Estimated by a model fitted to DFT

| formula | functional | remark | result |
|---|---|---|---|
| Fm-3m HoS(100) on Cmcm ScGe(010) | estimated r²SCAN+rVV10 | - | separation work 1.9 J m-2 |
| rhombohedral RbIO3(11-20)/tetragonal CaZnF4(112) interface | estimated r²SCAN+rVV10 | - | separation work 0.7 J m-2 |
| tetragonal PrOCl(001)/tetragonal HfO2(001) interface | estimated r²SCAN+rVV10 | - | separation work 0.4 J m-2 |
| Fm-3m Ir(111) on I-43d Cu15Si4(100) | estimated r²SCAN+rVV10 | - | separation work 4.1 J m-2 |
| cubic SrF2(111)/SnSe(010) (Cmcm) interface | estimated r²SCAN+rVV10 | - | separation work 0.3 J m-2 |
| tetragonal MgAs4(100)/tetragonal BaSrTi2O6(110) [perovskite (100)] interface | estimated r²SCAN+rVV10 | - | separation work 0.7 J m-2 |
| cubic Au(100)/orthorhombic Pd3S(001) interface | estimated r²SCAN+rVV10 | - | separation work 2.3 J m-2 |
| TaN(10-10) (P-62m)/tetragonal CrO2(101) interface | estimated r²SCAN+rVV10 | - | separation work 3.6 J m-2 |
| rhombohedral PtTe(0001)/monoclinic Zn3Mo2O9(001) interface | estimated r²SCAN+rVV10 | this method failed a lab check: work of separation | separation work 0.3 J m-2 |
| rhombohedral Bi4Te3(10-14)/cubic K2O(111) interface | estimated r²SCAN+rVV10 | - | separation work 0.3 J m-2 |
| P63/mmc Ti(10-10) on P63/mmc SrIn2P2(0001) | estimated r²SCAN+rVV10 | this method failed a lab check: work of separation | separation work 2.9 J m-2 |
| rhombohedral Bi(0001)/hexagonal Nb5N6(0001) interface | estimated r²SCAN+rVV10 | - | separation work 1.4 J m-2 |
| tetragonal Zr2Ni(211)/hexagonal Mg(10-10) interface | estimated r²SCAN+rVV10 | - | separation work 2.3 J m-2 |
| Ni(111) on RhSi(110) (FeSi structure) | estimated r²SCAN+rVV10 | this method has passed no lab check, and failed one on pairs that react | ideal work of separation (W_sep) 3.7 J m-2 |
| tetragonal Mo3B2(100)/cubic Ni(100) interface | estimated r²SCAN+rVV10 | - | separation work 4.8 J m-2 |
| tetragonal CoF2(110)/cubic TlBr(110) interface | estimated r²SCAN+rVV10 | - | separation work 0.4 J m-2 |